Approximate values from a learned model (not simulated directly)

Crystal; Symmetry; Case; Functional; Remark; Result
Y2MnNi3PRu; Imm2; -; ML-r²SCAN; -; ΔEf -0.6 eV per atom
Sb; Cmc2₁, no. 36; -; ML-HSEsol; without LO-TO splitting; highest optical phonon frequency at Γ 173 cm^-1
Ga₂Al₁₀O₁₇ (112̄3) surface; R3m, no. 160; from the bulk band edges; ML-r²SCAN; -; E_vac − E_VBM 5.6 eV
scandium(0001) in contact with quartz-type germanium dioxide (0001); -; -; ML-r2SCAN+rVV10; this method failed a lab check; ideal work of separation (W_sep) 4.6 J/m²
amorphous Ni–Nb–P (77 at.% Ni, 14 at.% Nb and 9 at.% P); -; -; ML-r²SCAN; "a learned potential made the glass; the modulus is about 15% above a fully relaxed glass's"; Young's modulus (Y) 132 GPa
Zn in Ag at 600 K; -; -; ML-r²SCAN; -; ΔG_seg at grain boundaries -0.1 eV
CaNiVO₅; Cm, no. 8; temperature: 300 K; ML-r2SCAN+U; -; isotope-pure lattice thermal conductivity (LTC) 4 W/(m K)
TiCu2Al on Cd2SeTe(110); -; -; ML-r²SCAN; -; energy per unit interface area 0.8 J/m²